At the ML-r²SCAN with HSE06 band edges level, the AlAs(001)/WB2 interface (remark: this method failed a lab check) shows an electron barrier of 0.75 eV.
According to ML-r²SCAN with HSE06 band edges, the 3C-SiC(100)/VP4 interface (remark: this method failed a lab check) has an electron barrier of 0.16 eV.